Estimates from a network trained on simulations for real and hypothetical materials (not first-principles results)

ML-r2SCAN meta-GGA run on orthorhombic Co₂P (dicobalt phosphide) (space group Cmc2₁) finished: ε″ (interband, 2 eV) = 26.1
ML-r2SCAN meta-GGA run on CaSr3(CO3)4 (space group R32) finished: mh* (ab plane) = 3.4 m_e